{"compound": "Sr2PdO3(001) [Immm]/Ge(100) [Fd-3m] interface, fit 4", "method": "ML-r2SCAN+rVV10", "remark": "this method failed a lab check", "ideal work of separation [J/m2]": 0.94}
{"compound": "tetragonal Gd3Lu5O12", "space_group": "No. 137", "method": "ML-r²SCAN", "estimated E_gap [eV]": 3.78}
{"compound": "tetragonal TlNbF4", "space_group": "No. 140", "method": "ML-r²SCAN", "electron effective mass [m_e]": 3.2}
{"compound": "Zr2Ga on AlGaN2(0001)", "method": "ML-r²SCAN", "interface energy per unit area [J/m2]": -0.76}
{"compound": "Fm-3m LaS(100) on P42/nmc HfO2(001)", "method": "ML-r2SCAN+rVV10", "remark": "this method failed a lab check", "ideal work of separation [J/m2]": 1.12}
{"compound": "monoclinic Y6RhP2S3", "space_group": "No. 12", "method": "ML-HSE06", "estimated E_gap [eV]": 0.00}
{"compound": "orthorhombic ordered Mg0.75Hg0.25Se", "space_group": "No. 31", "method": "ML-r²SCAN", "static relative permittivity": 8.9}
{"compound": "a-Si0.44W0.3Sn0.26O2.3", "method": "ML-r2SCAN+rVV10", "remark": "a learned potential made the glass", "elastic modulus [GPa]": 54}